Estimates, from a fitted model

Columns: ML-estimated high-frequency dielectric constant; ML-estimated heat of formation [eV per atom]; ML-estimated Debye temperature [kelvins]; ML-estimated melting point [kelvin]
IrO8Si3, 3.04, -2.46, 426, 1284
O3Cl2, 3.24, 0.01, 191, 257
Mo3Mg5O14, 3.21, -2.53, 449, 1421
Y0.58Bi0.42AsO4, 4.01, -2.14, 402, 1464
KCl0.14Br0.86, 2.34, -2.06, 177, 971
Y1.5Gd0.5S3, 6.6, -2.37, 306, 1838
Cd2Sr3S5 (space group P2_1/c, No. 14), 5.1, -1.75, 268, 1520
InTbS3 (space group Pnma, No. 62), 7.3, -1.53, 274, 1432
CoCl3, 4.42, -0.87, 228, 515
TlCoO3, 7.8, -1.06, 332, 1321
Sc2Se4Pb, 10.2, -1.48, 235, 1522
Lu2Cu0.8Mn0.2B4O10, 3.38, -2.93, 554, 1620
Nb2SrGe3O9, 4.52, -2.36, 340, 1296
RhAgSe2, 15.6, -0.35, 185, 1189
HBa2ReN4, 5.1, -0.83, 256, 1500
CdBr, 4.70, -0.80, 138, 699